These calculated values have been blurred a little, so none is exact

Crystal & Space group & Case & Theory & (4+/2+) defect level above the top of the valence band [eV] \\
\hline
orthorhombic HfO2 & Pca2_1, no. 29 & (N_O + H_i) complex & approximate DFT-HSE06 & 1.33 \\